Machine-learning estimates for known or invented materials (not first-principles results)

crystal  symmetry  theory  static dielectric constant ε_0
tetragonal K₅Sc₄Si₄O₁₆F  I4̄  ML-r2SCAN  11.0
AgGa3As2Se2  Pmm2  ML-r²SCAN and r²SCAN+rVV10  12.4
rhombohedral NaNiAsO₄  R3̄  ML-r²SCAN+U and HSE06  8.9
orthorhombic Ba₅In₃Cl₃O₈  Pmn2₁  ML-r2SCAN  17.3